1. AcMnPtO6 (space group P42nm): ML-r2SCAN r.m.s. Fermi speed 1.01 ×10⁵ m/s